A fitted model's guesses for known or invented materials

When Cr2PdSb6 (No. 162) is calculated with ML-HSE06 hybrid DFT, the predicted E_gap is 0.00 eV.
When the (10-10) surface of HfMoC2 (P63/mmc) is calculated with ML-r2SCAN meta-GGA, the WF is 3.68 eV.